Estimates, from a fitted model

Columns: ML-estimated formation enthalpy [eV/atom]; ML-estimated melting temperature [kelvin]
MnCu -0.02, 1332
Cu2Cd -0.03, 1045
EuBr3 -2.03, 879
Hf2Er2O7 -3.85, 2617
AlK2H5 -0.30, 802
FeZr -0.19, 1805
Eu2H2N2O7 -1.66, 823
La2Ni0.2931C2.6379 -0.40, 1833
CuFe0.1As0.9O5.5H4 -1.14, 733
RhIO4 -0.60, 1030
YbRb4Cl3O11 -1.29, 761
Be2GeSe4 -0.68, 1342
TlPt -0.19, 1234
Si2Cu (Pnma, #62) -0.02, 1075
Bi0.67Sb0.33 -0.02, 644
NbFe0.56Cu1.44 -0.02, 1403
YbB -0.47, 1866
Y4Sb2S3 (C2/m, #12) -1.88, 1849
AgS2 -0.09, 857
Mn3S4 -0.85, 1251
H2Cu 0.13, 599
Ni2Fe0.92Cr0.08Ge -0.26, 1285
La2Au -0.56, 1234
B25Li2 -0.17, 2027
InTi4 -0.16, 1645
AgIn (Pm-3m, #221) -0.07, 693
K8SiTe6 -1.06, 980
HoTiGa3 -0.61, 1526
TaBiS4 -0.71, 1247
PbSn2O4 -1.59, 1115
YbSeBr -2.02, 1393
LiSb3 -0.21, 665